Learned estimates of DFT results for real and hypothetical materials (not calculations)

## amorphous 46La2O3–54HfO2 (mol%)
ML-r2SCAN+rVV10 results
remark: a learned potential made the glass
density: 7.32 g/cm^3

## amorphous 62.1SnO2–27.6Ga2O3–10.3In2O3 (mol%)
ML-r2SCAN+rVV10 results
remark: a learned potential made the glass
density: 6.22 g/cm^3

## amorphous 61.9La2O3–30.5TiO2–7.6Ta2O5 (mol%)
ML-r2SCAN+rVV10 results
remark: a learned potential made the glass
density: 6.16 g/cm^3

## amorphous 70.6ZnO–11.2In2O3–6.5Ta2O5–11.8SnO2 (mol%)
ML-r2SCAN+rVV10 results
remark: a learned potential made the glass
density: 6.52 g/cm^3

## amorphous 72HfO2–28GeO2 (mol%)
ML-r2SCAN+rVV10 results
remark: a learned potential made the glass
density: 7.98 g/cm^3

## amorphous 42MgO–29SiO2–29HfO2 (mol%)
ML-r2SCAN+rVV10 results
remark: a learned potential made the glass
density: 5.11 g/cm^3

## a-B18Si16Ge19Ti47
ML-DFT (r2SCAN) results
remark: a learned potential made the glass
density: 4.80 g/cm^3

## a-Hf0.56Y0.31Mg0.13O0.787N0.619
ML-r2SCAN+rVV10 results
remark: a learned potential made the glass
density: 7.70 g/cm^3

## amorphous Ge35Nb14S6Se45
ML-r2SCAN+rVV10 results
remark: a learned potential made the glass
density: 4.73 g/cm^3

## amorphous 70.1HfO2–14.9Nb2O5–14.9La2O3 (mol%)
ML-r2SCAN+rVV10 results
remark: a learned potential made the glass
density: 7.47 g/cm^3

## amorphous 39.1Ta2O5–34.8Y2O3–26.1ZrO2 (mol%)
ML-r2SCAN+rVV10 results
remark: a learned potential made the glass
density: 6.79 g/cm^3

## a-Ge34In15Sb51
ML-r2SCAN+rVV10 results
remark: a learned potential made the glass
density: 6.03 g/cm^3

## amorphous Si63B24Ba9Ti4 oxide
ML-r2SCAN+rVV10 results
remark: a learned potential made the glass
density: 2.56 g/cm^3

## Fe48W34B18 metallic glass
ML-DFT (r2SCAN) results
remark: a learned potential made the glass
density: 12.53 g/cm^3

## amorphous 29Al2O3–38.7ZrO2–32.3SiO2 (mol%)
ML-r2SCAN+rVV10 results
remark: a learned potential made the glass
density: 3.68 g/cm^3

## amorphous Nb59Ti23La18 oxide
ML-r2SCAN+rVV10 results
remark: a learned potential made the glass
density: 4.76 g/cm^3

## amorphous Lu69Hf20N11
ML-DFT (r2SCAN) results
remark: a learned potential made the glass
density: 11.39 g/cm^3

## Fe51Co31Hf18 metallic glass
ML-DFT (r2SCAN) results
remark: a learned potential made the glass
density: 9.91 g/cm^3

## amorphous Fe40Ga19P10Ti31
ML-DFT (r2SCAN) results
remark: a learned potential made the glass
density: 6.30 g/cm^3

## a-Na17Te83
ML-r2SCAN+rVV10 results
remark: a learned potential made the glass
density: 5.49 g/cm^3

## a-As18Sb27Te34Se21
ML-r2SCAN+rVV10 results
remark: a learned potential made the glass
density: 5.47 g/cm^3

## amorphous In42Sn32Al16Ga10 oxide
ML-r2SCAN+rVV10 results
remark: a learned potential made the glass
density: 6.18 g/cm^3

## amorphous 87.2SiO2–6.4Y2O3–6.4TiO2 (mol%)
ML-r2SCAN+rVV10 results
remark: a learned potential made the glass
density: 2.65 g/cm^3

## amorphous As62Te27Se11
ML-r2SCAN+rVV10 results
remark: a learned potential made the glass
density: 5.05 g/cm^3